About these data: all values are estimated by a machine-learned model of the named method and are neither calculated nor measured. Some random noise has been added.

As for the Bi_{O}–H_{O} center in θ-aluminium oxide, the binding energy for neutral pair from neutral constituents (> 0 is attractive) with ML-predicted HSE06 comes out at -0.1 eV.
With exchange and correlation described by ML-predicted HSE06, the binding energy (positive if they attract) (between neutral defects) for a defect pair of substitutional Se on the O site and a Sc interstitial in cubic yttrium oxide is about 0.3 eV.
The ML-predicted HSE06 functional places the E_b for neutral pair from neutral constituents (energy released on pairing) for Au on Al's site next to Zn on Al's site in α-Al2O3 (R-3c) at 1.65 eV.
With ML-predicted HSE06, the binding energy (positive if they attract) (between neutral defects) for W on B's site next to interstitial B in cubic BAs (F-43m) is 1.1 eV.
The ML-predicted HSE06 prediction for the binding energy (positive if they attract) (between neutral defects) of vanadium at an interstitial site neighboring arsenic incorporated on the germanium sublattice in α-quartz GeO2 is 2.50 eV.
As for the La_Ga-Sn_Ga complex in zinc blende GaAs, the pairing energy for neutral defects (positive = bound) with ML-predicted HSE06 comes out at 0.3 eV.
We report the ML-predicted HSE06 binding energy of the complex (neutral pair from neutral constituents, isolated defects minus complex) for interstitial N next to interstitial Pt in CaF2 (Fm-3m) as 6.4 eV.
The ML-predicted HSE06 result for the binding energy (positive if they attract) (between neutral defects) of the scandium-germanium pair (Sc_Ga–Ge_Ga) in gallium phosphide is 0.5 eV.
This section concerns Pt_Be–O_i in wurtzite BeO (P63mc, No. 186), whose association energy for neutral defects (positive means attraction) in ML-predicted HSE06 is about 5.7 eV.
For reference, the ML-predicted HSE06 complex binding energy (positive if bound) for neutral defects for Se on O's site next to Zr on Hf's site in HfSiO4 (I41/amd) is about 0.8 eV.
The binding energy (positive if they attract) (between neutral defects) that ML-predicted HSE06 assigns to a pair made of aluminum replacing magnesium and manganese in an interstitial position in B1 magnesia is 2.3 eV.
For Cl on O's site next to F on O's site in α-Al2O3 (R-3c), we find the ML-predicted HSE06 binding energy (positive if they attract) (between neutral defects) to be -0.5 eV.
If ML-predicted HSE06 is used for an O vacancy defect complexed with a Co-for-Ce substitution in ceria (CeO2) (Fm-3m, No. 225), the resulting binding energy of the complex (neutral pair from neutral constituents, positive = bound) is 1.5 eV.
At the ML-predicted HSE06 level, the pair binding energy (energy cost of separating the pair) for neutral pair from neutral constituents for the chlorine-hafnium pair (Cl_i–Hf_i) in θ-Al2O3 is about 5.4 eV.
For Si on O's site next to interstitial Zr in tetragonal SrTiO3 (I4/mcm), the ML-predicted HSE06 Eb for neutral defects (positive = bound) is about 1.8 eV.
For aluminum on the germanium site complexed with a cobalt interstitial defect (Al$_{Ge}$–Co$_{i}$) in α-quartz GeO$_2$, we find the ML-predicted HSE06 pairing energy (positive = bound) for neutral pair from neutral constituents to be 5.34 eV.
System: Se on O's site next to interstitial Ag in theta-Al2O3 (C2/m); functional: ML-predicted HSE06; pair binding energy (positive = bound) for neutral defects: -0.6 eV.
